README: all listed values are machine-learned estimates of what the stated method would give and should not be cited as calculations or measurements. Some random noise has been added.

Going by estimated HSE06 hybrid DFT, the E_b (neutral defects, positive if bound) for Hf on La's site next to Mn on La's site in hexagonal La2O3 (P-3m1) should be about 0.51 eV.
Q: What is the estimated HSE06 hybrid DFT binding energy for neutral defects (> 0 is attractive) for Si_O-In_Ti in anatase (TiO2)? A: 1.4 eV.
Evaluating the complex binding energy (energy cost of separating the pair) for neutral pair from neutral constituents for the V_O–Fe_Zr complex in monoclinic ZrO2 (#14) with estimated HSE06 hybrid DFT gives 3.7 eV.
Modelling interstitial C next to interstitial Li in CaF2 (Fm-3m) with estimated HSE06 hybrid DFT, one finds that the binding energy (positive if they attract) (between neutral defects) is 4.2 eV.
